Machine-learning estimates (not first-principles results)

[ML-r2SCAN] Sr2AlTiSi2O9F [P1, No. 1]: combined IR intensity of all vibrational modes = 13540 km/mol
[ML-r2SCAN] TiAuTl [F-43m, No. 216]: combined IR intensity of all vibrational modes = 541 km/mol
[ML-r2SCAN] K2Mg(SeO3)2 [R-3m, No. 166]: combined IR intensity of all vibrational modes = 4717 km/mol
[ML-r2SCAN] Dy2Ca2GeO7 [P-421m, No. 113]: combined IR intensity of all vibrational modes = 8184 km/mol